These calculated values have been blurred a little, so none is exact

monoclinic ZrO2, Hf on Zr's site next to Y on Zr's site / approximate HSE06 / E_B (neutral) -0.12 eV
diamond, empty C lattice site next to Sn substituting for C / approximate HSE06 / binding energy for Sn_C(0) + v_C(-2) → Sn_C–v_C(-2) 10.99 eV
HfZrO4 (Pc), W occupying one Hf site adjacent to substitutional Al on the Zr site, an ordered alloy / approximate HSE06 / binding energy (positive if they attract) (Al_Zr(-1) + W_Hf(0) → Al_Zr–W_Hf(-1)) 0.14 eV
polar orthorhombic HfO2 (Pca21), nearest-neighbour configuration of the H interstitial and C on the O sublattice / approximate HSE06 / binding energy of the complex formed via C_O(+2) + H_i(+1) → C_O–H_i(+3) 1.21 eV
wurtzite GaN, Be substituting for Ga paired with a Mg atom occupying a Ga site / approximate HSE06 / Fermi-level-dependent binding energy at the conduction band's bottom -0.19 eV
wurtzite AlN, substitutional Li on the Al sublattice paired with a Li atom occupying an Al site / approximate HSE06 (remark: Li_Al–Li_Al can rearrange into a lower defect) / binding energy (Fermi level at mid-gap) -1.45 eV
cubic BAs, Be replacing a B atom next to a V_B vacancy / approximate HSE06 / binding energy (positive if they attract) (Be_B(-1) + v_B(0) + h⁺ → Be_B–v_B(0)) 0.51 eV
diamond cubic Si, nearest-neighbor pair of an O interstitial and a H_i interstitial / approximate HSE06 / binding energy for H_i(-1) + O_i(0) → H_i–O_i(-1) 0.77 eV
α-quartz SiO2 (P3221), C on Si's site next to N on O's site / approximate HSE06 (remark: C_Si–N_O(+2) has rearranged away from the named sites) / binding energy (positive if they attract) (C_Si(+1) + N_O(+1) → C_Si–N_O(+2)) 1.63 eV
rock-salt MgO, complex of N on the O sublattice and a single F atom replacing O at nearest-neighbour separation / approximate HSE06 / binding energy with the Fermi level at the conduction band's bottom 0.52 eV
bixbyite Y2O3, Ca at a site normally held by Y and N on the O sublattice on neighbouring sites / approximate HSE06 / binding energy in the neutral charge state 1 eV
sphalerite-type CdTe, In_Cd-In_Cd complex / approximate HSE06 / binding energy at E_F = the conduction band's bottom -0.16 eV